Properties predicted by machine learning.

When a (001)-oriented barium metagermanate surface (space group Pmma) is calculated with ML-r²SCAN+rVV10, the predicted gap at face is 3.6 eV. When a (100)-oriented TmSF surface (space group P4/nmm) is calculated with ML-r2SCAN meta-GGA (remark: 4f levels left out), the predicted gap at face is 1.7 eV. When a (111)-oriented Na$_2$GeI$_6$ surface (space group Fm$\bar{3}$m) is calculated with ML-r²SCAN+rVV10, the predicted gap at face is 0.1 eV. We ran ML-r2SCAN meta-GGA on a (10$\bar{1}$)-oriented CaSnTiO$_5$ surface (space group C2/c) and found that its predicted gap at face is 2.7 eV. When a (101)-oriented disodium tetrafluoroberyllate surface (space group P2$_1$/c) is calculated with ML-r2SCAN meta-GGA, the predicted gap at face is 6.9 eV. We ran ML-r2SCAN meta-GGA on a (001)-oriented MnNbAsPdO$_8$ surface (space group Cc) and found that its predicted gap at face is 0.5 eV. We ran ML-r2SCAN meta-GGA on the (001) surface of Sc3AlO6 (space group Pba2) and found that its predicted gap at face is 4.1 eV. We ran ML-r2SCAN meta-GGA on the (21-31) surface of AgCuAl2O4 (space group P-6m2) and found that its predicted gap at face is 0.7 eV.